## scandium nitride Sc3N in #194
ML-r2SCAN, quasi-harmonic to first order results
r²SCAN orientation-averaged coefficient of linear thermal expansion at 300 K: 8.3 ×10⁻⁶ K⁻¹

## WMo2N6 in P1
ML-DFT (r2SCAN) results
formation energy per atom: -0.32 eV/atom

## barium orthogermanate in #14, substitutional Al on the Ge site
ML-hybrid DFT (HSE06) results
remark: further charges may be stable
(0/−) defect level above the top of the valence band: 1.19 eV

## strontium gold antimonide Sr3Au3Sb4 in #220, neutral Au vacancy, Au-rich chemical potentials
ML-r2SCAN+rVV10 results
E_form: 0.79 eV

## CuZn (110)/corundum-structured indium oxide (01−12) stack
ML-r2SCAN+rVV10 results
remark: this method failed a lab check
ideal work of separation (W_sep): 1.62 J m-2

## Zr-Co-Cu compound Zr3Co8Cu in #160
ML-DFT (r2SCAN) results
formation energy per atom: -0.15 eV/atom

## Sc2Al2Ni2SO in #160
ML-DFT (PBEsol) results
estimated band-gap energy: 0.00 eV

## Nb in hcp Co at 900 K
ML-DFT (r2SCAN) results
Gibbs free energy of grain boundary segregation: -0.48 eV

## amorphous 58Al2O3-42La2O3 (mol%)
ML-r2SCAN with HSE06's shift results
remark: a learned potential made the glass; this method failed a lab check
estimated Tauc gap: 5.80 eV

## copper nickel aluminum bromide CuNiAlBr6 in #87
ML-DFT (r2SCAN) results
bulk modulus B: 15.3 GPa

## amorphous alumina with a crystalline HfY overlayer
ML-DFT (r2SCAN) results
remark: a learned potential made the glass; this method failed a lab check
EWF: 3.33 eV

## amorphous S oxynitride with 36% N
ML-hybrid DFT (HSE06) results
remark: a learned potential made the glass
estimated energy gap including band tails: 3.94 eV

## Hf2Zr2TiC3N2 in #12
ML-DFT (PBEsol) results
bulk modulus B: 258 GPa

## stack of two WTeSe monolayers
ML-r2SCAN+rVV10 results
remark: this method failed a lab check
interfacial work of separation: 0.343 J m-2

## nickel (001)/calcium molybdate (001) stack
ML-r2SCAN+rVV10 results
remark: this method failed a lab check
ideal work of separation (W_sep): 1.25 J m-2

## sodium lithium neptunium chloride NaLi2NpCl6 in #36
ML-hybrid DFT (HSE06) results
estimated band-gap energy: 3.93 eV